Throughout this document, values are a machine-learned model's estimates of what the named functional would produce, not calculations or measurements. Some random noise has been added.

Modelling TiSi2 on Ge(110) with a single Pd interstitial at the interface (remark: an idealized interface) with ML-r²SCAN, one finds that the energy of segregation (dopant at the optimal interface site minus dopant in the semiconductor) is -1.9 eV.
What does ML-r²SCAN+rVV10 give for the work of adhesion (energy per area to part the interface into relaxed surfaces, leaving the impurity where the energy is lower) of Pt(001)/Y2Si2O7(110) (thortveitite structure) with H impurities at 7.6e14 cm⁻² between film and substrate (remark: this method failed a lab check: a work of adhesion's change between two substrates)? 0.7 J/m^2.
Modelling a Sc–C defect pair (Sc_Si–C_i) in zinc-blende Si0.5Ge0.5 (#216, ordered alloy structure) with ML-HSE06, one finds that the binding energy E_b (neutral pair from neutral constituents, isolated defects minus complex) is 1.5 eV.
The table lists the ML-HSE06 pairing energy for neutral defects (energy cost of separating the pair) for Sb on S's site next to interstitial Pd in 2H-MoS2 (P63/mmc) as 0.96 eV.
[ML-HSE06] The binding energy of the added interstitial for the complex formed when the B interstitial joins a cluster of three N substituted next to a vacancy in diamond cubic Si (Fd$\bar{3}$m) (remark: all defects neutral) is 3.14 eV.
In ML-HSE06, the binding energy (positive if they attract) (between neutral defects) associated with a complex of interstitial gold and interstitial gold in beta-gallium oxide is 0.19 eV.
For the Br_O–Mn_Sr complex in antiferrodistortive strontium titanate, the ML-HSE06 binding energy (positive if they attract) (between neutral defects) is 2.1 eV.
In ML-HSE06, the total binding energy (neutral cluster relative to all its separate neutral parts, positive if bound) associated with a vacancy whose nearest neighbours include one Be and two In in diamond cubic Si (Fd-3m) is 5.0 eV.
Here the Eb (neutral pair from neutral constituents, > 0 is attractive) for Ti_i-P_As in zinc-blende aluminum arsenide is given by ML-HSE06 as 0.5 eV.
ML-r²SCAN predicts the relaxed work of separation for the Ta(110)-on-TiO2-terminated SrTiO3(001) (cubic perovskite structure) interface carrying N impurities at 1.3e15 cm⁻² (remark: not checked against measurements) to be 0.9 J/m^2.
Within ML-HSE06, the trap binding energy (last interstitial only, all species neutral, positive if trapped) for the defect in germanium made by adding an extra Li atom between lattice sites to a monovacancy with two Sb substituted in its first shell comes to 1.0 eV.
We consider TaSi2(11-21) (C40 structure) coated with CuAu(101), with F at a dose of 1.0e15 cm^-2 at the boundary (remark: this method has passed no lab check, and failed one on pairs that react), for which the ML-r²SCAN+rVV10 relaxed interfacial work of separation is 0.8 J/m^2.
Here the complex binding energy for neutral defects (> 0 is attractive) for the hydrogen–arsenic complex (H_i–As_Ti) in rutile (titanium dioxide) is given by ML-HSE06 as 0.9 eV.
The ML-HSE06 prediction for the binding energy (positive if they attract) (between neutral defects) of In on Zr's site next to Mn on Zr's site in monoclinic ZrO2 (P21/c) is 0.65 eV.
[ML-r²SCAN] The relaxed work of separation (cost per unit area of detaching the film, with the impurity on the more favourable face) for the Au(111)/ZrO2(110) (polar orthorhombic hafnia structure) junction incorporating 8.1 atoms of P per square nanometre (remark: not checked against measurements) is 0.67 J/m^2.
For one Pd atom in an interstitial position at the Si(111) face beneath a layer of Mo3Ga (remark: an idealized interface), we find the ML-r²SCAN segregation energy (dopant energy at the best interface site minus that inside the semiconductor) to be -2.0 eV.
The short answer is that the ML-r²SCAN+rVV10 work of separation for HfO2(001) (tetragonal zirconia structure) coated with In(101), with 8.6 atoms of H per square nanometre at the boundary (remark: this method failed a lab check: a work of adhesion's change between two substrates) is about 0.32 J/m^2.
